Estimated by a model fitted to DFT

α-Al2O3, N_O–S_O
functional: ML-DFT-HSE06
association energy for (N_O–S_O)⁻ formed from N_O⁻ + S_O⁰ (isolated defects minus complex): 0.03 eV

polar orthorhombic HfO2, interstitial cobalt diffusion, +1 charge state
functional: surrogate DFT-r2SCAN
migration barrier: 1.99 eV

diamond cubic Si in Fd-3m, Na_Si–H_i
functional: ML-predicted DFT-HSE06
association energy for (Na_Si–H_i)⁺ formed from Na_Si⁰ + H_i⁺ (isolated defects minus complex): 1.23 eV

β-Si3N4 in P6_3/m, Ga_N–Zr_Si
functional: ML-predicted DFT-HSE06
remark: shallow levels aren't counted
charge-state transition level (3+/4+) referenced to the VBM: 0.18 eV

molybdenite (MoS2) in P6_3/mmc, In_Mo–P_Mo
functional: estimated DFT-HSE06
remark: shallow levels aren't counted
charge-state transition level (2−/−) referenced to the VBM: 0.48 eV

bixbyite Y2O3, interstitial iodine diffusion, -1 charge state
functional: ML-estimated DFT-r2SCAN
migration barrier: 1.44 eV

hexagonal La2O3, Ti_La–Cu_i
functional: ML-DFT-HSE06
remark: shallow levels aren't counted
charge-state transition level (0/+) referenced to the VBM: 4.17 eV

ZnSe in F-43m, Pd migration by the interstitial mechanism, zinc-blende, charge +2
functional: ML-DFT-HSE06
migration barrier: 0.61 eV

rhombohedral LaAlO3 in R-3c, interstitial C next to interstitial Na
functional: ML-predicted DFT-HSE06
association energy for (C_i–Na_i)⁻ formed from C_i²⁻ + Na_i⁺ (isolated defects minus complex): 0.83 eV

4H-SiC in P63mc, Ba on Si's site next to interstitial N
functional: ML-DFT-HSE06
association energy for (Ba_Si–N_i)⁻ formed from Ba_Si⁻ + N_i⁰ (isolated defects minus complex): 1.4 eV

rutile GeO2 in P4_2/mnm, La_Ge–Be_i
functional: estimated DFT-HSE06
association energy for (La_Ge–Be_i)²⁺ formed from La_Ge⁰ + Be_i²⁺ (isolated defects minus complex): 0.58 eV

wurtzite AlN in P6_3mc, La_Al–Ni_i
functional: surrogate DFT-HSE06
association energy for (La_Al–Ni_i)⁰ formed from La_Al⁰ + Ni_i⁰ (isolated defects minus complex): 0.33 eV